{"compound": "CoPt(100) (P4/mmm) grown on TiSi(210) (Pnma)", "method": "ML-r²SCAN+rVV10", "remark": "this method failed a lab check", "work of separation [J m-2]": 4.1}
{"compound": "CuSe2(101) (Pnnm) grown on La2SiO5(100) (P2_1/c)", "method": "ML-r²SCAN+rVV10", "remark": "this method failed a lab check", "work of separation [J m-2]": 0.5}
{"compound": "PdCoO2(01-12) (R-3m) grown on MgCN2(01-12) (R-3m)", "method": "ML-r²SCAN+rVV10", "remark": "this method failed a lab check", "work of separation [J m-2]": 0.9}
{"compound": "Ag2GeS3(100) (Cmc2_1) grown on CuAlTe2(110) (I-42d), lattice match 2", "method": "ML-r²SCAN+rVV10", "remark": "this method failed a lab check", "work of separation [J m-2]": 0.3}